Machine-learning estimates, not calculations

1. TaP(101)/CdCl2(0001) interface: ML-r2SCAN+rVV10 (remark: this method failed a lab check: work of separation) work of separation (WoS) 0.3 J m⁻²
2. Fm-3m ScB12(110) on C2/c Ta6S(001): ML-r2SCAN+rVV10 work of separation (WoS) 5 J m⁻²
3. LaB6(111)/MoC(10-11) interface: ML-r2SCAN+rVV10 work of separation (WoS) 2.7 J m⁻²
4. RuSb2(110)/AlGaAs2(100) [zincblende (110)] interface: ML-r2SCAN+rVV10 work of separation (WoS) 0.9 J m⁻²
5. tetragonal ZrO2(100)/Rh2O3(010) interface: ML-r2SCAN+rVV10 work of separation (WoS) 1.6 J m⁻²
6. SrTa4O11(10-12)/CsICl2(01-12) interface: ML-r2SCAN+rVV10 work of separation (WoS) 0.5 J m⁻²
7. Ta2B(001)/ilmenite-type CaSnO3(01-12) interface: ML-r2SCAN+rVV10 (remark: this method failed a lab check: work of separation) work of separation (WoS) 2.8 J m⁻²
8. WC(10-10)/Y2C(10-14) interface: ML-r2SCAN+rVV10 work of separation (WoS) 3.2 J m⁻²